Q: What does ML-HSE06 give for Li2BaLuMgGaAs4 in P21/m?
A: The estimated E$_{gap}$ is 0.85 eV.

Q: What does an ML model of a learned potential give for a-La-Sr-Y-O (cation ratio La:Sr:Y = 45:32:23)?
A: The density ρ is 5.04 g/cm^3.

Q: What does ML-r2SCAN+rVV10 give for Sn3GeSe4 in Pm (temperature: 300)?
A: The r2SCAN-BTE orientationally averaged lattice thermal conductivity at 300 K in the isotopically pure limit is 1.81 W/mK.

Task: estimate the ML-HSE06 result for Ca2Al3BrN27O2 in P-3m1.
Answer: estimated E$_{gap}$ 0.03 eV